Compound	Theory	Remark	n-type SBH [eV]
ZrC/c-BN(110) interface	ML-r2SCAN with HSE06 band edges	this method failed a lab check	3.13
CaAl2/GaN(000-1) interface	ML-r2SCAN with HSE06 band edges	this method failed a lab check	0.30
WC/diamond(111) interface	ML-r2SCAN with HSE06 band edges	this method failed a lab check	4.32
InBi/InGaAs2(110) interface	ML-r2SCAN with HSE06 band edges	this method failed a lab check	0.15
VN on AlGaN2(000-1)	ML-r2SCAN with HSE06 band edges	this method failed a lab check	2.19
Au3Cu/O-terminated diamond(110) interface	ML-r2SCAN with HSE06 band edges	this method failed a lab check	2.95
HfPd3/4H-SiC(000-1) interface	ML-r2SCAN with HSE06 band edges	this method failed a lab check	1.21
ZrRh3 on Si(001)	ML-r2SCAN with HSE06 band edges	this method failed a lab check	0.54
YIn on Ge(111)	ML-r2SCAN with HSE06 band edges	this method failed a lab check	0.42
ScSe on GaN(000-1)	ML-r2SCAN with HSE06 band edges	this method failed a lab check	0.22
Mo on ZnO(10-10)	ML-r2SCAN with HSE06 band edges	this method failed a lab check	-0.04
LaPt5/H-terminated diamond(100) interface	ML-r2SCAN with HSE06 band edges	this method failed a lab check	4.17